| formula | method | interfacial energy [J m-2] |
|---|---|---|
| Ca5Si3 on GaN(0001) | ML-DFT-r2SCAN | 0.9 |
| CaAu5 on AlP(001) | ML-DFT-r2SCAN | 0.3 |
| HfB2 on InAs(001) | ML-DFT-r2SCAN | 1.8 |
| vanadium disilicide/gallium nitride (0001̄) metal-semiconductor junction | ML-DFT-r2SCAN | 1.9 |
| titanium monotelluride/6H-SiC (0001̄) metal-semiconductor junction | ML-DFT-r2SCAN | 1.4 |
| hafnium dihydride/zinc sulfide (001) metal-semiconductor junction | ML-DFT-r2SCAN | 0.1 |
| pentaniobium trisilicide/6H-SiC (0001) metal-semiconductor junction | ML-DFT-r2SCAN | 2.5 |
| TiAl on InP(110) | ML-DFT-r2SCAN | 0.1 |
| MgAu/O-terminated diamond (110) metal-semiconductor junction | ML-DFT-r2SCAN | -0.3 |
| Sr on ZnSe(001) | ML-DFT-r2SCAN | -4.3 |
| molybdenum monoboride/InGaAs₂ (001) metal-semiconductor junction | ML-DFT-r2SCAN | 1.9 |
| platinum silicide/O-terminated diamond (111) metal-semiconductor junction | ML-DFT-r2SCAN | -4.2 |
| TaIr₃/β-Ga₂O₃ (010) metal-semiconductor junction | ML-DFT-r2SCAN | 2.2 |
| RuSb/gallium arsenide (110) metal-semiconductor junction | ML-DFT-r2SCAN | 0.7 |
| Ag₃Sb/aluminum nitride (0001̄) metal-semiconductor junction | ML-DFT-r2SCAN | 1.9 |
| LaGa₂/diamond (100) metal-semiconductor junction | ML-DFT-r2SCAN | 4.1 |
| HfB2 on InAlAs2(001) | ML-DFT-r2SCAN | 1.9 |
| vanadium diboride/silicon (111) metal-semiconductor junction, with B segregated at the interface | ML-DFT-r2SCAN | 1.4 |
| Nb3Ga on InGaP2(001) | ML-DFT-r2SCAN | -0.1 |
| platinum silicide/germanium (111) metal-semiconductor junction | ML-DFT-r2SCAN | 0.6 |
| ScNi₂/zinc sulfide (001) metal-semiconductor junction | ML-DFT-r2SCAN | -0.3 |
| CuAl/c-BN (001) metal-semiconductor junction | ML-DFT-r2SCAN | 3.2 |
| YNi₅/3C-SiC (100) metal-semiconductor junction | ML-DFT-r2SCAN | 1.3 |
| iron tetraboride/gallium arsenide (100) metal-semiconductor junction | ML-DFT-r2SCAN | 1.9 |
| Ti₂Pd/cadmium sulfide (101̄0) metal-semiconductor junction | ML-DFT-r2SCAN | -0.5 |
| calcium digermanide/c-BN (001) metal-semiconductor junction | ML-DFT-r2SCAN | 3.4 |
| pentaniobium trisilicide/indium phosphide (100) metal-semiconductor junction | ML-DFT-r2SCAN | 0.6 |
| Rh₂Sb/gallium antimonide (110) metal-semiconductor junction | ML-DFT-r2SCAN | 0.2 |
| IrSn/α-Ga₂O₃ (0001) metal-semiconductor junction | ML-DFT-r2SCAN | 1.3 |
| V₃Rh/3C-SiC (100) metal-semiconductor junction | ML-DFT-r2SCAN | 2.0 |
| Ti₃Rh₅/germanium (111) metal-semiconductor junction | ML-DFT-r2SCAN | 0.5 |
| TiB on AlGaAs2(001) | ML-DFT-r2SCAN | 1.2 |